# Predictions of a model fitted to DFT for known or invented materials (not simulated directly)

formula, space group, case, method, remark, result
orthorhombic BaSrZnSe3, "Pnma, orthorhombic", -, ML-r2SCAN+rVV10, -, effective mass of electrons 0.45 m0
Hf3SnO8, P2, Lu on Hf's site, ML-HSE06, further charges may be stable, acceptor ionization energy (0/1-) 0.77 eV
ScIr2/β-Ga2O3(100) metal-semiconductor junction, -, -, ML-r2SCAN with HSE06 band edges, this method failed a lab check, ΦBn 0.25 eV
monoclinic Cd2CaTeO6, "P2_1/c, monoclinic", -, ML-r2SCAN+U, -, bulk modulus B0 138 GPa
BaTl4O7, Pnma, -, ML-r²SCAN, -, estimated Eg 0.14 eV
amorphous Sn56Mg24S16Ge4 oxide, -, -, ML-r2SCAN+rVV10, a learned potential made the glass, Young's modulus E 106 GPa
rhombohedral Sr2Pt6SiP, "R-3m, rhombohedral", "neutral missing Sr atom (VSr), strontium-rich environment", ML-r²SCAN, -, defect formation energy 3.76 eV
amorphous 67.5HfO2-32.5Nb2O5 (mol%), -, -, ML-r2SCAN+rVV10, a learned potential made the glass, ΔEf -3.28 eV per atom
triclinic Ag2HgGeTe4, "P-1, triclinic", -, ML-r2SCAN and r2SCAN+rVV10, -, static k value 18.2
trigonal LaCu18Sc17O36, "P-3m1, trigonal", "(11-23) facet, from the bulk band edges", ML-r²SCAN, -, ionization potential 4.56 eV
a-As12Se68Te20, -, -, ML-r2SCAN with HSE06's shift, a learned potential made the glass; this method failed a lab check, estimated optical gap E_opt from Tauc extrapolation 1.05 eV
Be3Sb on amorphous Al2O3 with 7 O/nm² between them, -, -, ML-r²SCAN, a learned potential made the glass; this method failed a lab check, "Φm,eff 3.98 eV"
amorphous S37In23Hf21Al19 oxide, -, -, ML-r2SCAN+rVV10, a learned potential made the glass, mass density 4.92 g/cm3
Sr2Ca2HfN4, Pca21, "(010) surface, from the bulk band edges", ML-r²SCAN, -, ionization potential 2.37 eV
PdTa gate electrode on amorphous ZrO2, -, -, ML-r²SCAN, a learned potential made the glass; this method failed a lab check, "Φm,eff 4.10 eV"
amorphous Al54La46 oxynitride with 50% N, -, -, ML-r2SCAN+rVV10, a learned potential made the glass, Young's modulus E 107 GPa
triclinic Sb2W6Se3SO24, "P-1, triclinic", temperature: 300, ML-r²SCAN, -, "isotope-pure κph at T = 300 K, averaged over directions (BTE, r2SCAN) 1.73 W/(m K)"
RuSi, P213, interstitial Al, "an ML model of the study of a defect (r2SCAN, against HSE06's band edges)", further charges may be stable, defect formation energy at mid-gap under the most favorable growth conditions 5.31 eV
Ba(110)/Ti-terminated Ti2SC(0001) interface, -, -, ML-r2SCAN+rVV10, this method failed a lab check, interfacial cleavage energy 1.89 J/m^2
hexagonal Bi2GaS4, "P6_122, hexagonal", (10-10) facet, ML-r²SCAN, -, energy of hydrogen adsorption with the regularized-restored SCAN (r²SCAN) functional -0.05 eV
rhombohedral Ba4Ni2AsPN2, "R-3m, rhombohedral", -, ML-r²SCAN, -, estimated Eg 0.00 eV
trigonal Zr5B3, "P-3m1, trigonal", -, ML-r²SCAN, -, ΔEf -0.50 eV per atom
orthorhombic Ni3MnSn4O12, "Pca2_1, orthorhombic", -, ML-r2SCAN and HSE06, -, static k value 12.2
Cr3Si on SiGe(110), -, -, ML-r2SCAN with HSE06 band edges, this method failed a lab check, ΦBn 0.61 eV
trigonal AgC2Br6, "P-31m, trigonal", -, ML-r2SCAN+U+rVV10, -, estimated Eg 0.00 eV
CaHf4N6, Cmcm, -, ML-r2SCAN+rVV10, -, bulk modulus B0 204 GPa
monoclinic GaF4, "P2_1/c, monoclinic", -, ML-r2SCAN+U+rVV10, without LO-TO splitting, ω_max(Γ) 760 cm-1
Pd(001)/Sr-terminated SrHfO3(101) interface, -, -, ML-r2SCAN+rVV10, this method failed a lab check, interfacial cleavage energy 1.31 J/m^2
ZrZn on BeTe(001), -, -, ML-r²SCAN, -, γ_int 0.35 J/m^2
hexagonal titanium (Ti), "P6_3/mmc, hexagonal", isolated Pd impurity, ML-r²SCAN, -, dissolution energy from the elemental solute -0.73 eV
tetragonal LiYCl4, "I4_1/a, tetragonal", (123) facet, ML-r²SCAN, -, ionization potential 8.00 eV
amorphous 42.9La2O3-34.3SiO2-22.9ZrO2 (mol%), -, -, ML-r²SCAN, a learned potential made the glass, static k value 20.0